Within ML-r²SCAN, Sr$_{2}$ThTcO$_{6}$ in Fm-3m is found to have an average electron effective mass of 1.03 m_0.

Within ML-r²SCAN, K$_{5}$InO$_{4}$ in Pmmn is found to have an average electron effective mass of 0.46 m_0.

Within ML-r2SCAN+rVV10, B$_{2}$SO$_{6}$ in R32 is found to have an average electron effective mass of 0.84 m_0.

Within ML-r²SCAN, K$_{5}$NbO$_{5}$ in C2/m is found to have an average electron effective mass of 0.65 m_0.

Within ML-r²SCAN, LaCu$_{2}$InO$_{5}$ in P2$_{1}$/m is found to have an average electron effective mass of 2.64 m_0.

Within ML-r2SCAN+rVV10, without spin-orbit coupling, over all directions, La$_{3}$AgSnSe$_{7}$ in P6$_{3}$ is found to have an average electron effective mass of 0.93 m_0.

Within ML-r²SCAN, Pa$_{2}$SeF$_{8}$ in C2/m is found to have an average electron effective mass of 13.4 m_0.

Within ML-r2SCAN+rVV10, P$_{24}$H$_{12}$Cl$_{4}$N$_{2}$ in P-1 is found to have an average electron effective mass of 2.16 m_0.

NaLiGa$_{2}$Te$_{4}$ in Cc was studied in ML-r2SCAN+rVV10, where its average electron effective mass equals 0.45 m_0.

Within ML-r²SCAN, Ac$_{16}$Gd$_{4}$Ti$_{6}$P$_{2}$O$_{47}$ in Pm is found to have an average electron effective mass of 10.5 m_0.

Ga7AlO12 in R-3 was studied in ML-r2SCAN+rVV10, where its average electron effective mass equals 0.28 m_0.

GeB$_{2}$O$_{5}$ in P1 was studied in ML-r2SCAN+rVV10, where its average electron effective mass equals 0.75 m_0.

AlO(NO$_{3}$) in P2$_{1}$ was studied in ML-r²SCAN, where its average electron effective mass equals 11.0 m_0.

Within ML-r2SCAN+rVV10, Cs$_{2}$TaSeBr$_{5}$ in I4mm is found to have an average electron effective mass of 1.42 m_0.

Mg2Mn3Cd5As10S20Br10 in C2/m was studied in ML-r2SCAN+rVV10, where its average electron effective mass equals 1.08 m_0.

Within ML-r2SCAN+rVV10, Cs2ThI6 in No. 225 is found to have an average electron effective mass of 3.6 m_0.

Within ML-r²SCAN, C$_{18}$H$_{15}$NO$_{4}$ in P-1 is found to have an average electron effective mass of 8.2 m_0.

KMnPaO$_{5}$ in C2/c was studied in ML-r2SCAN+U, where its average electron effective mass equals 2.50 m_0.

Within ML-r²SCAN, CsLi2AsO4 in I-42m is found to have an average electron effective mass of 0.49 m_0.

Ta5TiCd3O16F3 in Cmc21 was studied in ML-r2SCAN+rVV10, without spin-orbit coupling, over all directions, where its average electron effective mass equals 0.99 m_0.

Eu3B2S6 in C2/c was studied in ML-r2SCAN+rVV10, where its average electron effective mass equals 1.28 m_0.

Ba$_{2}$LuCu$_{2}$NbO$_{8}$ in P-3m1 was studied in ML-r²SCAN, where its average electron effective mass equals 1.88 m_0.

TaCl$_{2}$F$_{2}$ in Immm was studied in ML-r2SCAN+rVV10, where its average electron effective mass equals 3.8 m_0.

Within ML-r²SCAN, Rb$_{3}$Ac$_{2}$AuS$_{4}$ in P2$_{1}$/c is found to have an average electron effective mass of 0.68 m_0.

Sc$_{3}$WN$_{5}$ in I4/mcm was studied in ML-r²SCAN, where its average electron effective mass equals 0.88 m_0.

CaY$_{2}$RuO$_{6}$ in P2$_{1}$/c was studied in ML-r²SCAN, where its average electron effective mass equals 10.8 m_0.

C$_{2}$H$_{3}$KN$_{4}$S$_{4}$ in P2$_{1}$/c was studied in ML-r2SCAN+rVV10, where its average electron effective mass equals 4.2 m_0.

Rb$_{2}$CaCl$_{3}$F in Immm was studied in ML-r2SCAN+rVV10, where its average electron effective mass equals 0.47 m_0.

Within ML-HSE06 + SOC, K$_{2}$TlZn$_{2}$F$_{7}$ in I4/mmm is found to have an average electron effective mass of 0.69 m_0.

Within ML-r²SCAN, Sm2Ge2O7 in Fd-3m is found to have an average electron effective mass of 0.36 m_0.

CoMgMn$_{2}$O$_{4}$ in P-1 was studied in ML-r2SCAN+U, where its average electron effective mass equals 1.20 m_0.

Sr$_{3}$In$_{2}$(AsO$_{4}$)$_{4}$ in P2$_{1}$/c was studied in ML-r²SCAN, where its average electron effective mass equals 0.44 m_0.